Surrogate-model predictions

ML-estimated r2SCAN+rVV10 predicts that an α-Co₂Si(100)/monoclinic NbSb₂(20-1) stack has a work of interfacial separation of 3.43 J m⁻².
ML-estimated r2SCAN+rVV10 gives P-3m1 Sc2C(0001) on R32 Ni3Se2(01-12) a work of interfacial separation of 2.34 J m⁻².
ML-estimated r2SCAN+rVV10 predicts that an orthorhombic Ni₂Si(001)/C49 HfGe₂(021) stack has a work of interfacial separation of 2.71 J m⁻².
ML-estimated r2SCAN+rVV10 predicts that a NaCl-type HoS(100)/tetragonal Sn(101) stack has a work of interfacial separation of 1.09 J m⁻².
ML-estimated r2SCAN+rVV10 predicts that a cubic Laves phase HfMo₂(100)/tetragonal TiAl₃(101) stack has a work of interfacial separation of 4.18 J m⁻².
ML-estimated r2SCAN+rVV10 predicts that a B2 TbZn(100)/trigonal La₂O₃(0001) stack (remark: this method failed a lab check: work of separation) has a work of interfacial separation of 1.43 J m⁻².
ML-estimated r2SCAN+rVV10 gives a face-centered cubic Rh(100)/orthorhombic CaAg(001) stack a work of interfacial separation of 3.29 J m⁻².
ML-estimated r2SCAN+rVV10 predicts that a face-centered cubic Pt(111)/face-centered cubic Pb(110) stack has a work of interfacial separation of 2.67 J m⁻².
ML-estimated r2SCAN+rVV10 predicts that Fm-3m LaS(100) on Cmcm InI(010) (remark: this method failed a lab check: work of separation) has a work of interfacial separation of 0.66 J m⁻².
ML-estimated r2SCAN+rVV10 predicts that P63/mmc Hf(10-10) on Pnma NiSi(001) has a work of interfacial separation of 5.53 J m⁻².
ML-estimated r2SCAN+rVV10 gives a cubic ScAl₃(111)/orthorhombic Si₂N₂O(100) stack (remark: this method failed a lab check: work of separation) a work of interfacial separation of 2.88 J m⁻².
ML-estimated r2SCAN+rVV10 predicts that a tetragonal CuAl₂(211)/tetragonal BaNb₇O₉(001) stack has a work of interfacial separation of 1.29 J m⁻².